Surrogate-model predictions

At the ML-predicted r²SCAN+rVV10 level, tetragonal YSi<sub>2</sub> (001) covered by Cu3Au-type PaIr<sub>3</sub> (100) shows an interfacial work of separation of 6.5 J/m2.
According to ML-predicted r²SCAN+rVV10, monoclinic Y<sub>2</sub>Si<sub>2</sub>O<sub>7</sub> (110) covered by fluorite-type NiSi<sub>2</sub> (111) (remark: this method failed a lab check: work of separation) has an interfacial work of separation of 1 J/m2.
According to ML-predicted r²SCAN+rVV10, hexagonal SrPd<sub>5</sub> (10-10) covered by L10 MnPt (101) has an interfacial work of separation of 3.6 J/m2.
According to ML-predicted r²SCAN+rVV10, tetragonal Ag<sub>4</sub>SiO<sub>4</sub> (111) covered by TiSi<sub>2</sub> (001) [Cmcm] (remark: this method failed a lab check: work of separation) has an interfacial work of separation of 2.3 J/m2.
According to ML-predicted r²SCAN+rVV10, α-W (111) covered by cubic HfN (100) has an interfacial work of separation of 3.3 J/m2.
According to ML-predicted r²SCAN+rVV10, Pm-3m Sr3SnO(100) on P42/n Zr3Ge(100) has an interfacial work of separation of 1.8 J/m2.
At the ML-predicted r²SCAN+rVV10 level, Rh (111) deposited on TiSi (210) (remark: this method has passed no lab check, and failed one on pairs that react) shows an interfacial work of separation of 4.8 J/m2.
According to ML-predicted r²SCAN+rVV10, cubic TiC (100) covered by orthorhombic W<sub>2</sub>C (101) has an interfacial work of separation of 4.2 J/m2.
At the ML-predicted r²SCAN+rVV10 level, trigonal La<sub>2</sub>O<sub>3</sub> (0001) covered by cubic ScPt<sub>3</sub> (100) (remark: this method failed a lab check: work of separation) shows an interfacial work of separation of 1.5 J/m2.
According to ML-predicted r²SCAN+rVV10, R-3m KDyS2(10-14) on Fm-3m Mg2Sn(110) has an interfacial work of separation of 0.7 J/m2.
At the ML-predicted r²SCAN+rVV10 level, cubic Mo<sub>3</sub>Ge (100) covered by face-centered cubic Ag (111) shows an interfacial work of separation of 2.5 J/m2.
According to ML-predicted r²SCAN+rVV10, orthorhombic KCuO<sub>2</sub> (010) covered by β-PbF<sub>2</sub> (111) has an interfacial work of separation of 0.2 J/m2.